Estimated by a model fitted to DFT

Crystal; Theory; Remark; W_sep [J/m^2]
P63/mmc PtSb(10-11) on Im-3m Fe(100); ML-estimated r²SCAN+rVV10; -; 2.98
Pnnm PtGe2(101) on I4/mmm Sr3Ti2O7(001); ML-estimated r²SCAN+rVV10; this method failed a lab check: work of separation; 1.08
Pm-3m Ti3InN(100) on C2/m TiO(20-1); ML-estimated r²SCAN+rVV10; -; 4.2
cubic ZnS(111)B on a trigonal HfSe2(0001) substrate; ML-estimated r²SCAN+rVV10; -; 0.33